Calculated results with some random noise added

approximate HSE gives Si on Zr's site next to interstitial F in monoclinic ZrO2 (P21/c) (remark: Si_Zr–F_i can rearrange into a lower defect; the host may rearrange around Si_Zr–F_i(+2); F_i(+1) can rearrange into a lower defect; F_i can rearrange into a lower defect) a binding energy of the complex for Fermi level at the host's own trapped hole's level (positive = bound) of 0.7 eV.
approximate HSE gives a N substitutional on Te complexed with a N substitutional on Te in ZnTe (remark: a lower state of N_Te–N_Te(-1) may be missing) a binding energy of the complex for neutral defects (positive = bound) of 0.04 eV.
approximate HSE predicts that an Al substitutional on Si complexed with a N substitutional on O in hafnon (HfSiO4) has a binding energy of the complex for (Al_Si–N_O)′′ formed from Al_Si′ + N_O′ (positive = bound) of -0.94 eV.
approximate HSE predicts that a Ga substitutional on Al complexed with a Hf substitutional on Al in alpha-Al2O3 (#167) has a binding energy of the complex for neutral defects (positive = bound) of 0.59 eV.
approximate HSE gives a Na substitutional on Ca complexed with the H interstitial in cubic CaF2 (#225) a binding energy of the complex for (Na_Ca–H_i)′′ formed from Na_Ca′ + H_i′ (positive = bound) of -0.25 eV.
approximate HSE gives an Al substitutional on B complexed with an O substitutional on N in h-BN a binding energy of the complex for (Al_B–O_N)^{•} formed from Al_B^{×} + O_N^{•} (positive = bound) of 1.37 eV.
approximate HSE predicts that an Al substitutional on Zn complexed with an In substitutional on Zn in ZnSe has a binding energy of the complex for p-type limit, E_F = E_v (positive = bound) of 0.09 eV.
approximate HSE gives Cu on Ga's site next to Zn on Ga's site in zinc-blende GaAs (F-43m) a binding energy of the complex for neutral defects (positive = bound) of 0.49 eV.
approximate HSE gives a Si substitutional on Ga complexed with the H interstitial in GaN a binding energy of the complex for neutral defects (positive = bound) of 1.15 eV.
approximate HSE gives a F substitutional on O complexed with an O vacancy in low quartz (SiO2) (remark: the host may rearrange around F_O(0)) a binding energy of the complex for (F_O–V_O)^{×} formed from F_O^{×} + V_O^{×} (positive = bound) of 0.59 eV.
approximate HSE predicts that Sr on Hf's site next to W on Hf's site in HfZrO4 (Pc) (an ordered alloy) has a binding energy of the complex for (Sr_Hf–W_Hf)′′ formed from Sr_Hf′′ + W_Hf^{×} (positive = bound) of -0.04 eV.
approximate HSE predicts that a Na substitutional on Sn complexed with an Y substitutional on Sn in alpha-SnO has a binding energy of the complex for (Na_Sn–Y_Sn)^{×} formed from Na_Sn′ + Y_Sn^{•} (positive = bound) of 0.29 eV.
approximate HSE gives a N substitutional on C complexed with an O substitutional on C in 4H-SiC (#186) a binding energy of the complex for (N_C–O_C)^{•••} formed from N_C^{•} + O_C^{••} (positive = bound) of -1.12 eV.
approximate HSE gives a Si substitutional on Y complexed with a Zr substitutional on Y in cubic Y2O3 (#206) a binding energy of the complex for (Si_Y–Zr_Y)^{×} formed from Si_Y′ + Zr_Y^{•} (positive = bound) of 0.4 eV.
approximate HSE gives Sr on Hf's site next to Sr on Hf's site in HfO2 (Pca21) a binding energy of the complex for n-type limit, E_F = E_c (positive = bound) of -0.45 eV.
approximate HSE gives Bi on Si's site next to interstitial F in diamond cubic Si (Fd-3m) a binding energy of the complex for p-type limit, E_F = E_v (positive = bound) of -0.47 eV.
approximate HSE predicts that Si on a lattice site complexed with the F interstitial in Ge has a binding energy of the complex for neutral defects (positive = bound) of 0.87 eV.
approximate HSE predicts that a C substitutional on O complexed with a Si substitutional on Ga in beta-Ga2O3 (#12) has a binding energy of the complex for (C_O–Si_Ga)′ formed from C_O′′ + Si_Ga^{•} (positive = bound) of 0.7 eV.
approximate HSE predicts that a Mg substitutional on Al complexed with an O vacancy in rhombohedral perovskite LaAlO3 has a binding energy of the complex for p-type limit, E_F = E_v (positive = bound) of -0.12 eV.
approximate HSE gives a Ca substitutional on Al complexed with a S substitutional on N in AlN a binding energy of the complex for (Ca_Al–S_N)^{×} formed from Ca_Al′ + S_N^{•} (positive = bound) of -0.02 eV.
approximate HSE gives the H interstitial complexed with the H interstitial in AlAs a binding energy of the complex for (H_i–H_i)^{×} formed from H_i′ + H_i^{•} (positive = bound) of 1.85 eV.
approximate HSE predicts that a Ge vacancy complexed with the F interstitial in zinc-blende Si0.5Ge0.5 (ordered alloy structure) (remark: v_Ge–F_i(+1) can rearrange into a lower defect; v_Ge–F_i can rearrange into a lower defect; v_Ge(0) can rearrange into a lower defect; F_i(+1) can rearrange into a lower defect; F_i can rearrange into a lower defect) has a binding energy of the complex for (V_Ge–F_i)^{•} formed from V_Ge^{×} + F_i^{•} (positive = bound) of 1.82 eV.
approximate HSE predicts that a N substitutional on P complexed with an In vacancy in InP (remark: N_P–v_In can rearrange into a lower defect; v_In can rearrange into a lower defect) has a binding energy of the complex for (N_P–V_In)′′ formed from N_P^{×} + V_In′′ (positive = bound) of -0.21 eV.
approximate HSE predicts that a Si substitutional on Sc complexed with the H interstitial in cubic Sc2O3 (#206) has a binding energy of the complex for neutral defects (positive = bound) of 3.75 eV.